-- ML-estimated hardness of SrGa2SnS6 is 3.48 gigapascals
In contrast, Nb6Co7 [R-3m, No. 166] has an ML-estimated hardness of 18.8 GPa.